Surrogate-model predictions

We ran ML-estimated r2SCAN+rVV10 on TaN(10-11) (P-62m) deposited on monoclinic Mg3P2O8(011) (remark: this method failed a lab check: work of separation) and found that its work of interfacial separation is 1.25 J/m^2. We ran ML-estimated r2SCAN+rVV10 on Pb(001)/SrF2(111) (fluorite type) (remark: this method failed a lab check: a work of adhesion's change between two substrates) and found that its work of separation (WoS) is 0.26 J/m^2. We ran ML-estimated r2SCAN+rVV10 on tetragonal NbAs(103) deposited on orthorhombic Nb3B4(001) and found that its work of interfacial separation is 3.8 J/m^2. When tetragonal NbPd3(112) deposited on wurtzite-derived Zn2PN3(100) is calculated with ML-estimated r2SCAN+rVV10 (remark: this method failed a lab check: work of separation), the work of interfacial separation is 2.28 J/m^2. When cubic PbSe(111) deposited on monoclinic MgGeO3(11-1) is calculated with ML-estimated r2SCAN+rVV10, the work of interfacial separation is 0.96 J/m^2. We ran ML-estimated r2SCAN+rVV10 on Tl(0001)/Sc2Si2O7(110) (thortveitite type) (remark: this method failed a lab check: a work of adhesion's change between two substrates) and found that its work of separation (WoS) is 0.4 J/m^2. When B2 ErMg(110) deposited on olivine-type Ca2GeO4(010) is calculated with ML-estimated r2SCAN+rVV10 (remark: this method failed a lab check: work of separation), the work of interfacial separation is 1.47 J/m^2. When MAX-phase Zr2InN(0001) deposited on fcc Pd(111) is calculated with ML-estimated r2SCAN+rVV10, the work of interfacial separation is 5.36 J/m^2. We ran ML-estimated r2SCAN+rVV10 on fcc Au(111) deposited on orthorhombic YFeO3(110) (remark: this method failed a lab check: work of separation) and found that its work of interfacial separation is 0.92 J/m^2. We ran ML-estimated r2SCAN+rVV10 on tetragonal V8N(110) deposited on cubic NdSe(100) and found that its work of interfacial separation is 2.45 J/m^2. When R-3m RbErS2(10-14) on F-43m InP(110) is calculated with ML-estimated r2SCAN+rVV10, the work of interfacial separation is 0.63 J/m^2. We ran ML-estimated r2SCAN+rVV10 on fcc Cu(111) deposited on tetragonal InGaSb2(001) [zincblende (100)] (remark: this method failed a lab check: work of separation) and found that its work of interfacial separation is 1.55 J/m^2. We ran ML-estimated r2SCAN+rVV10 on Pm-3m Ca3SnO(110) on Aea2 Si2CN4(100) and found that its work of interfacial separation is 1.51 J/m^2. When orthorhombic YCuS2(001) deposited on rhombohedral CdCl2(0001) is calculated with ML-estimated r2SCAN+rVV10, the work of interfacial separation is 0.21 J/m^2. We ran ML-estimated r2SCAN+rVV10 on F-43m ZnS(111)A on P63/mmc BN(0001) and found that its work of interfacial separation is 0.28 J/m^2. We ran ML-estimated r2SCAN+rVV10 on Fm-3m Fe3Si(110) on F-43m GaP(110) (remark: this method failed a lab check: work of separation) and found that its work of interfacial separation is 2.18 J/m^2. When CsCl-type HoHg(110) deposited on cubic Si(111) is calculated with ML-estimated r2SCAN+rVV10 (remark: this method failed a lab check: work of separation), the work of interfacial separation is 2.59 J/m^2. We ran ML-estimated r2SCAN+rVV10 on R-3m Ti5Al2C3(0001) on Pm-3m TmTl(111) and found that its work of interfacial separation is 2.93 J/m^2. We ran ML-estimated r2SCAN+rVV10 on cubic HoTl(100) deposited on rhombohedral KLaO2(0001) (remark: this method failed a lab check: work of separation) and found that its work of interfacial separation is 0.43 J/m^2. When hexagonal CuS(0001) deposited on tetragonal CuAlSe2(101) is calculated with ML-estimated r2SCAN+rVV10 (remark: this method failed a lab check: work of separation), the work of interfacial separation is 0.71 J/m^2. When tetragonal TiGa3(001) deposited on cubic Cs2PtCl6(100) is calculated with ML-estimated r2SCAN+rVV10 (remark: this method failed a lab check: work of separation), the work of interfacial separation is 0.29 J/m^2. When tetragonal Hf2Ge(211) deposited on fcc Cu(100) is calculated with ML-estimated r2SCAN+rVV10, the work of interfacial separation is 3.38 J/m^2. We ran ML-estimated r2SCAN+rVV10 on Ag(001)/GeO2(110) (rutile structure) (remark: this method failed a lab check: a work of adhesion's change between two substrates) and found that its work of separation (WoS) is 1.09 J/m^2. When Os(0001) on LaB6(111) (calcium hexaboride structure) is calculated with ML-estimated r2SCAN+rVV10 (remark: this method has passed no lab check, and failed one on pairs that react), the work of separation (WoS) is 3.18 J/m^2.